ML-DFT-HSE06 predicts that the (100) surface of LiIrPbH6 (space group F-43m) (from the bulk band edges) has a valence band maximum below the vacuum level of 5.77 eV. ML-DFT-r2SCAN predicts that the Zn₂SnO₄(010) surface (space group #70) (from the bulk band edges) has a valence band maximum below the vacuum level of 7.16 eV. ML-DFT-HSE06 predicts that the Ba₂CoTeO₆(001) surface (space group #14) (from the bulk band edges) has a valence band maximum below the vacuum level of 4.42 eV. ML-DFT-r2SCAN predicts that the (01-1) surface of C21H16N2 (space group P-1) (from the bulk band edges) has a valence band maximum below the vacuum level of 5.07 eV. ML-DFT-r2SCAN predicts that the Mg₃Al₂N₄(010) surface (space group #15) (from the bulk band edges) has a valence band maximum below the vacuum level of 4.58 eV. ML-DFT-r2SCAN predicts that the SrHg₂As₂(101̄1) surface (space group #164) (from the bulk band edges) has a valence band maximum below the vacuum level of 3.94 eV. ML-DFT-r2SCAN gives the BaLaO₃(123̄2) surface (space group #148) (from the bulk band edges) a valence band maximum below the vacuum level of 3.96 eV. ML-DFT-r2SCAN predicts that the SrAl₂GeO₆(401̄) surface (space group #15) (from the bulk band edges) has a valence band maximum below the vacuum level of 7.43 eV. ML-r2SCAN+U predicts that the BaSr₈Gd₂Mo₄O₂₃(1̄12) surface (space group #2) (from the bulk band edges) has a valence band maximum below the vacuum level of 4.12 eV. ML-r2SCAN+U predicts that the SrMnF₄(001) surface (space group #88) (from the bulk band edges) has a valence band maximum below the vacuum level of 7.02 eV. ML-DFT-HSE06 gives the Ba₄SiP₄(100) surface (space group #114) (from the bulk band edges) a valence band maximum below the vacuum level of 3.12 eV. ML-r2SCAN+U gives the In₃VO₇(130) surface (space group #63) (from the bulk band edges) a valence band maximum below the vacuum level of 7.03 eV.